Estimates, from a fitted model

# ML-estimated bulk modulus [gigapascals]; ML-estimated melting temperature [K]; ML-estimated average atomic volume [Å³]; ML-estimated α_L [10⁻⁶/K]
Ta0.981Al0.6Ga1.4 | 140 1599 16.19 10
orthorhombic Gd₂Al₃Si₄ (Cmce, #64) | 80 1415 19.63 11
NbCr₂IO₈ | 120 1576 11.97 7.8
rhombohedral K₂Ca₀.₉₄Ba₀.₀₆C₂O₆ (R-3m, #166) | 47 1176 13.91 22
Re₄Pt₁₂N₅ | 280 1500 13.16 6.9
hexagonal TiNbCI (P6₃/mmc, #194) | 90 1894 17.05 11
GdIn4 (P4/mbm) | 55 1049 25.3 19
K₃CrF₆ | 39 1226 16.19 26
Cu₀.₉₅Ni₀.₀₅Te₆Pd₆ | 90 1065 21.0 13
TaB12 | 250 2279 7.54 6.2
Na(CoSb3)4 | 90 1068 22.5 13
CPt | 230 1492 11.67 9
triclinic Ni₂Si₅Cl₄O₂ (P-1, #2) | 28 857 20.4 16
Fe₀.₉₅In₀.₀₅F₃ | 19 1013 13.13 23
Re₃Ta | 320 3110 15.49 6.4
Ni₀.₈₆Ag₀.₁₄O | 180 1688 9.64 12
CuC₂Br₄N₄ | 12 415 21.2 27
Sr₂LaV₃Cu₄O₁₃ | 100 1567 12.45 11
PrBiO₃ | 90 1662 16.04 12
ErP₁₂Ru₄ | 180 1712 15.09 7.3
BiSe2 | 34 925 27.4 15
NaBa₃HW₂O₁₀ | 71 1474 14.89 17
NbAsS | 140 1608 17.24 9
tetragonal BaAu₂Se₄ (I4₁/a, #88) | 37 1004 26.9 16